Compound  Space group  System  Method  Remark  Result
triclinic C₂₀H₁₉F  P1̄, #2  -  ML-r2SCAN+rVV10  -  me* 6 m_e
tetragonal NaSr₅GeSe₅  P4̄2m, #111  vacancy-mediated selenium self-diffusion, ion charge: -2, path: the easiest  ML-HSE06 on a learned potential's paths  -  Em 1.7 eV
orthorhombic Tl₂CrCl₃F  Cmmm, #65  -  ML-HSE06  -  high-frequency dielectric constant ε∞ 3.8
cubic ordered Ba₁.₅Ca₀.₅NbO₂  Fm3̄m, #225  -  ML-r2SCAN  -  formation energy -2.1 eV atom⁻¹
trigonal LaMg₂TaN₄  P3₁21, #152  -  ML-HSE06  -  high-frequency dielectric constant ε∞ 5.4
tetragonal LaAsO₄  I4₁/amd, #141  interstitial arsenic diffusion, ion charge: 2, path: the easiest  ML-r2SCAN on a learned potential's paths  -  Em 0.6 eV
orthorhombic Na₂Ag₃Fe₅O₁₀  Pmmn, #59  (100) facet  ML-r2SCAN+U+rVV10  -  ionisation energy 4.7 eV
YRh₂/H-terminated diamond (110) interface  -  -  ML-r2SCAN with HSE06 band edges  this method failed a lab check  n-type Schottky barrier 3.9 eV
1L-SnSe₂ contacted by In (001)  -  -  ML-r2SCAN+rVV10 with HSE06 band edges  this method failed a lab check  n-type Schottky barrier 0.0 eV
rhombohedral Pr₃YO₆  R3̄, #148  -  ML-r2SCAN  -  isotope-pure κph at room temperature, averaged over directions (BTE, r2SCAN) 9 W m⁻¹ K⁻¹
KₓAg₁₋ₓNbO₃ (x = 0.5)/KSbO₃ heterostructure, coherently strained to (001)-oriented LaYO₃  -  -  an ML model of a dielectric-dependent hybrid + SOC  this method failed a lab check  Ec(KSbO₃) - Ec(K₀.₅Ag₀.₅NbO₃) -1.7 eV
tetragonal AlHf₂TaO₈  I4̄2m, #121  (112) facet  ML-r2SCAN  -  E_surf 1.4 J/m^2